# Estimates from a network trained on simulations for possibly hypothetical materials (not first-principles results)

| Crystal | Symmetry | Method | Highest phonon frequency ω_max [cm-1] |
|---|---|---|---|
| monoclinic BiTbAsSe5 | P21/c | ML-DFT (r2SCAN) | 245 |
| rhombohedral VGaMg3Se8 | R3m | ML-DFT (r2SCAN) | 335 |
| trigonal W4Sc3CoY4O24 | P3m1 | ML-DFT (r2SCAN) | 884 |
| monoclinic Fe2Cs2Tl4O5 | P21 | ML-r2SCAN+U | 734 |
| cubic InNi21F20 | Pm-3m | ML-DFT (r2SCAN) | 464 |
| rhombohedral PdRbF6 | R-3 | ML-r2SCAN+U | 652 |
| monoclinic Cd2Li4Si3O10 | C2/c | ML-DFT (r2SCAN) | 1080 |
| triclinic Sr10H8CoN6O4S2 | P-1 | ML-r2SCAN+rVV10 | 3601 |